Sr6PrMn(BO3)6 (P-1, #2), at 300 K
functional: ML-r2SCAN+U
upper cut-off frequency enclosing 90% of the integrated spectral thermal conductivity κ(ω): 159 cm⁻¹